Estimates for ideal, clean interfaces

tetragonal Ta3B2(100)/hexagonal cobalt(0001) interface; ML-predicted r2SCAN+rVV10; work of separation per unit area 4.66 J m-2
palladium(111)/lithium metasilicate (100) (lithium metasilicate structure) interface; ML-predicted r2SCAN+rVV10 (remark: this method failed a lab check: a work of adhesion's change between two substrates); interface separation energy 0.65 J m-2
Heusler Co2MnSn(110)/orthorhombic nickel ferrite (100) [spinel (110)] interface; ML-predicted r2SCAN+rVV10 (remark: this method failed a lab check: work of separation); work of separation per unit area 2.22 J m-2
tetragonal strontium hydride chloride (001)/orthorhombic lanthanum yttrium oxide (001) interface; ML-predicted r2SCAN+rVV10; work of separation per unit area 0.61 J m-2
P212121 BeO2H2(001) on P42/mnm MgTa2O6(100); ML-predicted r2SCAN+rVV10; work of separation per unit area 1.19 J m-2
Pt3Sn(111)/YB-terminated yttrium diboride (11−21) (aluminium diboride structure) interface; ML-predicted r2SCAN+rVV10 (remark: this method has passed no lab check, and failed one on pairs that react); interface separation energy 3.27 J m-2
hexagonal hafnium(0001)/cubic hafnium nitride (100) interface; ML-predicted r2SCAN+rVV10; work of separation per unit area 2.94 J m-2
cubic V3Sn(100)/trigonal Ti6O(10-10) interface; ML-predicted r2SCAN+rVV10; work of separation per unit area 4.27 J m-2
trigonal zirconium ditelluride (0001)/cubic gallium arsenide (110) interface; ML-predicted r2SCAN+rVV10 (remark: this method failed a lab check: work of separation); work of separation per unit area 0.24 J m-2
tetragonal Ta2Ni(101)/cubic calcium sulfide (100) interface; ML-predicted r2SCAN+rVV10 (remark: this method failed a lab check: work of separation); work of separation per unit area 1.54 J m-2
antimony(0001)/ruthenium dioxide (101) (rutile structure) interface; ML-predicted r2SCAN+rVV10 (remark: this method has passed no lab check, and failed one on pairs that react); interface separation energy 0.77 J m-2
fcc gold(111)/cubic yttrium dititanate (100) interface; ML-predicted r2SCAN+rVV10 (remark: this method failed a lab check: work of separation); work of separation per unit area 0.68 J m-2
cubic Sc3InN(110)/cubic cobalt monosilicide (100) interface; ML-predicted r2SCAN+rVV10; work of separation per unit area 2.81 J m-2
A15 Nb3Au(110)/tetragonal AlInAs2(112) [zincblende (110)] interface; ML-predicted r2SCAN+rVV10 (remark: this method failed a lab check: work of separation); work of separation per unit area 2.87 J m-2
cubic FeNi3(111)/cubic carbon(100) interface; ML-predicted r2SCAN+rVV10 (remark: this method failed a lab check: work of separation); work of separation per unit area 4.1 J m-2
Pm-3m HoTl(110) on Pca21 ZrO2(110); ML-predicted r2SCAN+rVV10 (remark: this method failed a lab check: work of separation); work of separation per unit area 2.46 J m-2